{"compound": "LaAl0.75Lu0.25O3/AgTaO3 heterostructure, coherently strained to (001)-oriented SrGeO3", "method": "an ML model of a dielectric-dependent hybrid+SOC", "remark": "this method failed a lab check", "valence band offset E_v(first layer) − E_v(second layer) [eV]": -0.34}
{"compound": "YScO3/LaLu0.75Y0.25O3 heterostructure, coherently strained to (001)-oriented Ba0.5Pb0.5TiO3", "method": "an ML model of a dielectric-dependent hybrid+SOC", "remark": "this method failed a lab check", "valence band offset E_v(first layer) − E_v(second layer) [eV]": -0.34}
{"compound": "PbZr0.25Ti0.75O3/LaAl0.75Sc0.25O3 heterostructure, coherently strained to (001)-oriented Na0.5Ag0.5TaO3", "method": "an ML model of a dielectric-dependent hybrid+SOC", "remark": "this method failed a lab check", "valence band offset E_v(first layer) − E_v(second layer) [eV]": 1.10}
{"compound": "Ca0.5Pb0.5HfO3/BaSnO3 on KNbO3(001)", "method": "an ML model of a dielectric-dependent hybrid+SOC", "remark": "this method failed a lab check", "valence band offset E_v(first layer) − E_v(second layer) [eV]": 1.71}
{"compound": "YSc0.25In0.75O3/BaTiO3 heterostructure, coherently strained to (001)-oriented Ba0.5Sr0.5TiO3", "method": "an ML model of a dielectric-dependent hybrid+SOC", "remark": "this method failed a lab check", "valence band offset E_v(first layer) − E_v(second layer) [eV]": -0.27}
{"compound": "β-Al1.25In0.5Ga0.25O3/β-Al0.75In0.25GaO3 on β-Al0.5In0.5GaO3(010)", "method": "an ML model of a dielectric-dependent hybrid+SOC", "remark": "this method failed a lab check", "valence band offset E_v(first layer) − E_v(second layer) [eV]": -0.20}
{"compound": "β-Al0.5In0.25Ga1.25O3/β-AlIn0.5Ga0.5O3 heterostructure, coherently strained to (−201)-oriented β-Al1.5In0.25Ga0.25O3", "method": "an ML model of a dielectric-dependent hybrid+SOC", "remark": "this method failed a lab check", "valence band offset E_v(first layer) − E_v(second layer) [eV]": -0.10}
{"compound": "β-Al0.75In0.25GaO3/β-AlGaO3 on β-Al1.25In0.5Ga0.25O3(010)", "method": "an ML model of a dielectric-dependent hybrid+SOC", "remark": "this method failed a lab check", "valence band offset E_v(first layer) − E_v(second layer) [eV]": 0.02}
{"compound": "β-Al0.5Ga1.5O3/β-Al1.5In0.5O3 on β-Al0.25Ga1.75O3(010)", "method": "an ML model of a dielectric-dependent hybrid+SOC", "remark": "this method failed a lab check", "valence band offset E_v(first layer) − E_v(second layer) [eV]": 0.31}
{"compound": "β-In0.25Ga1.75O3/β-Al0.25In0.5Ga1.25O3 on β-Al0.5In0.25Ga1.25O3(010)", "method": "an ML model of a dielectric-dependent hybrid+SOC", "remark": "this method failed a lab check", "valence band offset E_v(first layer) − E_v(second layer) [eV]": -0.17}
{"compound": "AgNbO3/KTaO3 heterostructure, coherently strained to (001)-oriented KTa0.75Sb0.25O3", "method": "an ML model of a dielectric-dependent hybrid+SOC", "remark": "this method failed a lab check", "valence band offset E_v(first layer) − E_v(second layer) [eV]": 0.84}
{"compound": "LaScO3/KSb0.5Nb0.5O3 on LaScO3(001)", "method": "an ML model of a dielectric-dependent hybrid+SOC", "remark": "this method failed a lab check", "valence band offset E_v(first layer) − E_v(second layer) [eV]": 0.13}